hexagonal Y<sub>4</sub>NiOSe<sub>6</sub> (P6<sub>3</sub>mc), Ni and Y on each other's sites, charge: 0 by ML-DFT (r2SCAN) => ΔE for site exchange of a nearby atom pair 2.32 eV
copper dialuminide/aluminum nitride (0001) contact by ML-r2SCAN with HSE06 band edges (remark: this method failed a lab check) => barrier height Φ<sub>Bn</sub> 2.48 eV
tetragonal Ba<sub>3</sub>Sn<sub>2</sub>S<sub>7</sub> (I4/mmm) by ML-DFT (r2SCAN) => shear modulus of elasticity 29.2 GPa
monoclinic SrPdGa (P2<sub>1</sub>/c) by ML-DFT (r2SCAN) => bulk modulus B 54 GPa